Output of a DFT surrogate for known or invented materials (not simulated directly)

When Al on Sc's site in La2ScTiS6 [P21/c] (in the growth that favours it most) is calculated with ML-r2SCAN with HSE06 band edges (remark: further charges may be stable), the ΔHf (EF = E_VBM + Eg/2) is 0.29 eV.
When Ag2AsOF5 [I4mm, no. 107] is calculated with ML-r2SCAN meta-GGA, the effective mass of electrons is 0.54 m_e.
When LaSbPtRh [Amm2, no. 38] is calculated with ML-HSE06 hybrid DFT, the predicted band gap is 0.00 eV.
We ran ML-r2SCAN meta-GGA on Y4Ti2SnO12 [R-3, no. 148] (remark: without LO-TO splitting) and found that its highest phonon wavenumber at q = 0 (without LO–TO splitting) is 742 1/cm.